Estimates for ideal, clean interfaces

I4/mcm Cr5B3(112) on 6H SiC(10-10) by ML-predicted r2SCAN+rVV10 (remark: this method failed a lab check: work of separation) → work of separation 3.7 J/m²
rhombohedral Bi₄Te₃(10-14)/trigonal Se(10-10) interface by ML-predicted r2SCAN+rVV10 → work of separation 0.3 J/m²